README: all listed values are machine-learned estimates of what the stated method would give and should not be cited as calculations or measurements. Some random noise has been added.

Turning to the nearest-neighbour pair of vanadium substituting for W and the V_S defect in monolayer WS2, the estimated HSE06 complex binding energy (sum of the two neutral formation energies minus that of the neutral pair) amounts to about 0.7 eV.
[estimated HSE06] The pair binding energy for Na occupying one N site and substitutional P on the O site on neighbouring sites in Si2N2O (remark: all defects neutral) is 1.8 eV.
For a single O atom replacing Se and substitutional Ag on the Mo site on neighbouring sites in monolayer MoSe2, estimated HSE06 gives the neutral-pair binding energy (positive when the pair is more stable than its separate neutral parts) as 0.4 eV.
The short answer is that the estimated HSE06 defect-pair binding energy (all species neutral, positive for attraction) for a single Fe atom replacing Ga as a nearest neighbour of an extra N atom between lattice sites in zinc-blende GaAs is 1.7 eV.
Entry for the first-neighbour pair formed by the Cl_Se substitutional defect and Li on the W sublattice in bulk 2H-WSe2 (remark: all defects neutral): estimated HSE06 pair binding energy = 2.2 eV.
We report the estimated HSE06 neutral binding energy (referenced to the two isolated neutral defects, positive if pairing is favoured) for the 1NN complex of one La atom in place of a host Sn atom with one Na atom in place of a host Sn atom in SnO (P4/nmm) as 0.1 eV.
Note on Ga occupying one B site immediately neighbouring the Si_B substitutional defect in BN (F-43m): defect binding energy (pair and separate parts all uncharged, positive means bound) with estimated HSE06 is about 0.9 eV.
Modelling the nearest-neighbour pair of Sr substituting for Mo and interstitial Li in MoS2 (P63/mmc) with estimated HSE06, one finds that the complex binding energy (sum of the two neutral formation energies minus that of the neutral pair) is about 1.4 eV.
If estimated HSE06 is used for a vacancy on the O sublattice immediately neighbouring Cl occupying one O site in θ-Al2O3, the resulting pair binding strength (energy by which the neutral pair lies below its separate neutral constituents) is 0.66 eV.
In the estimated HSE06 description of tetragonal SrTiO3 with Sc substituting for Ti sitting right next to H at an interstitial site, the complex binding energy (sum of the two neutral formation energies minus that of the neutral pair) is 3.8 eV.
What does estimated HSE06 give for the pair binding energy (neutral charge states, negative if unbound) of a single Sb atom replacing O next to substitutional Sb on the O site in ZnO? 1.4 eV.
Checked the estimated HSE06 binding energy (energy released when two neutral defects form a neutral pair) for the 1NN complex of a single O interstitial with the Ag_i defect in rutile GeO2 and got 2.2 eV.
At the estimated HSE06 level, the association energy (energy released on pairing, with all species neutral) for a pair of adjacent defects in 4H-SiC comprising the Te_C substitutional defect and an extra Ti atom between lattice sites is -0.1 eV.
Estimated defect-pair binding energy (all species neutral, positive for attraction) for a single Se atom replacing O and a single Au interstitial side by side in SnO2 (estimated HSE06): about 0.6 eV.
The estimated HSE06 functional places the association energy (energy released on pairing, with all species neutral) for a single O vacancy adjacent to a single Na atom replacing Hf in hafnon, HfSiO4 at about 8.0 eV.
